Machine-learning estimates, not calculations

| Crystal | Functional | Remark | Work of separation [J/m²] |
|---|---|---|---|
| Pm-3m ScPt3(100) on Fm-3m NaI(100) | estimated r2SCAN+rVV10 | this method failed a lab check: work of separation | 0.81 |
| ZrGe(010) [Pnma]/HfTe2(0001) [P-3m1] stack | estimated r2SCAN+rVV10 | - | 0.95 |
| P63/mmc WB2(0001) on Fm-3m HfB12(111) | estimated r2SCAN+rVV10 | - | 8.5 |
| MnPd(001) [P4/mmm]/NbRh3(111) [Pm-3m] stack | estimated r2SCAN+rVV10 | - | 4.26 |
| TbAs(100) [Fm-3m]/Ti3AlC2(0001) [P6_3/mmc] stack | estimated r2SCAN+rVV10 | - | 2.53 |
| Au(111) on an α-silicon nitride-structured Si3N4(10−10) substrate | estimated r2SCAN+rVV10 | this method failed its lab check | 1.57 |
| Pm-3n Nb3Ge(100) on R3m CsGeI3(11-20) | estimated r2SCAN+rVV10 | this method failed a lab check: work of separation | 1.73 |
| I-42d AgInTe2(110) on F-43m HfPdSn(110) | estimated r2SCAN+rVV10 | - | 1.97 |
| CoAl(110) on an α-cristobalite-structured SiO2(001) substrate | estimated r2SCAN+rVV10 | this method failed a lab check: a work of adhesion's change between two substrates | 2.09 |
| ScSi(001) [Cmcm]/ZnTe(110) [F-43m] stack | estimated r2SCAN+rVV10 | this method failed a lab check: work of separation | 0.8 |
| Ba2ZnBi2(010) [Ibam]/Zr3GeO8(001) [I-42m] stack | estimated r2SCAN+rVV10 | - | 0.81 |
| HfMo2(100) [Fd-3m]/Cu3Au(110) [Pm-3m] stack | estimated r2SCAN+rVV10 | - | 3.83 |
| NbAs(001) [I4_1md]/NiGe(001) [Pnma] stack | estimated r2SCAN+rVV10 | - | 3.63 |
| V3Sn(100) [Pm-3n]/TiSi2(010) [Cmcm] stack | estimated r2SCAN+rVV10 | - | 4.26 |
| RuAl(111) [Pm-3m]/InSe(0001) [P-6m2] stack | estimated r2SCAN+rVV10 | this method failed a lab check: work of separation | 1.94 |
| W5Si3(100) [I4/mcm]/TiGa3(101) [I4/mmm] stack | estimated r2SCAN+rVV10 | - | 2.86 |
| ZrS3(001) [P2_1/m]/BiO2(100) [C2/c] stack | estimated r2SCAN+rVV10 | - | 0.21 |
| TaNi2(001) [I4/mmm]/Cu2ZnSiS4(110) [Pmn2_1] stack | estimated r2SCAN+rVV10 | this method failed a lab check: work of separation | 2.05 |
| CdSe(10-10) [P6_3mc]/NdCuS2(001) [P2_1/c] stack | estimated r2SCAN+rVV10 | - | 0.63 |
| As(0001) [R-3m]/YH2(111) [Fm-3m] stack | estimated r2SCAN+rVV10 | - | 0.98 |
| Fm-3m Li3Sb(111) on Fm-3m CeO2(111) | estimated r2SCAN+rVV10 | - | 1.32 |
| P4/mmm PdHg(101) on Pnma IrSi(010) | estimated r2SCAN+rVV10 | - | 2.62 |
| In(110) [I4/mmm]/Ga2Te5(100) [I4/m] stack | estimated r2SCAN+rVV10 | this method failed a lab check: work of separation | 0.4 |
| Ta2C(10-10) [P-3m1]/B6P(0001) [R-3m] stack | estimated r2SCAN+rVV10 | this method failed a lab check: work of separation | 5.65 |